- YxBi1−xScO3 (x = 0.5)/LaxY1−xScO3 (x = 0.5) heterojunction, (001) orientation, at the in-plane lattice constant of KNbO3: an ML model of a dielectric-dependent hybrid + SOC (remark: this method failed a lab check) band offset VBM(first layer) − VBM(second layer) 0.91 eV
- Zr2Si3Ni (space group P63/mmc, hexagonal), (10-10) facet: ML-r²SCAN WF 4.11 eV
- Hf6Mg7Al17Si3Ni4 (space group Pmm2, orthorhombic), Al_Mg–Mg_Al double antisite, charge: 0: ML-r²SCAN formation energy of a pair of neighbouring anti-site defects 0.28 eV
- amorphous 92.7HfO2-4.2B2O3-3.1SiO2 (mol%): ML-r2SCAN+rVV10 (remark: a learned potential made the glass) energy of formation ΔE_f -3.63 eV atom⁻¹
- SnRu2 (space group Fd-3m, cubic): ML-PBEsol shear modulus of elasticity 63 GPa
- Y2CoNi5 (space group R3m, rhombohedral), (0001) facet: ML-r²SCAN WF 2.92 eV
- Ta2Ni in contact with Si(001): ML-r2SCAN with HSE06 band edges (remark: this method failed a lab check) Schottky barrier Φ_n 0.47 eV
- single-layer BiOBr contacted by Os(10-10): ML-r2SCAN+rVV10 W_ad (unrelaxed) 0.64 J/m2